The following values are all machine-learning estimates of the named functional's results, rather than calculations or measurements. Some random noise has been added.

For the (Hfᵢ–Nbᵢ) defect complex in diamond-cubic Ge (Fd3̄m), we find the ML-estimated HSE binding energy (positive if they attract) (between neutral defects) to be 2.02 eV.
Going by ML-estimated r²SCAN, the segregation energy (energy change on moving the dopant from inside the semiconductor to its most stable interface site) for one Au atom in an interstitial position at the junction of V₃Sn (relaxed from COD 1540204) and Si(111) (remark: an idealized interface) should be -2.6 eV.
Turning to Fe_{i}–S_{O} in tetragonal STO (I4/mcm, No. 140), the ML-estimated HSE E_bind for neutral defects (energy cost of separating the pair) amounts to 0.08 eV.
ML-estimated r²SCAN | the Sn(100)/matlockite-structured LaOBr(001) interface with 6.8 atoms/nm² of Cl (remark: not checked against measurements) | relaxed work of separation (impurity left on the energetically preferred surface) | 0.2 J/m2
With exchange and correlation described by ML-estimated r²SCAN, the interfacial work of separation for Pb(111)/berlinite-structured AlPO₄(101̄2) with O at 7.4 atoms per nm² between film and substrate (remark: not checked against measurements) is about 0.5 J/m2.
For an extra Nb atom between lattice sites at the VSi₂ (CrSi2 type)/SiGe(001) interface (remark: an idealized interface), ML-estimated r²SCAN gives the minimum segregation energy (interface minus semiconductor interior, at the most favourable site) as about -2.55 eV.
If you need the association energy (energy cost of separating the pair) for neutral defects for a hafnium–platinum defect pair (Hf_Si–Ptᵢ) in diamond cubic silicon (Fd-3m), ML-estimated HSE gives 2.3 eV.
System: Sc(0001) bonded to TaN-terminated ε-Fe2N-structured Ta₂N(112̄1) with 4.9 atoms/nm² of F in between (remark: not checked against measurements); functional: ML-estimated r²SCAN; separation energy per unit area (after relaxation, impurity kept on the side that minimizes the energy): 2.6 J/m2.
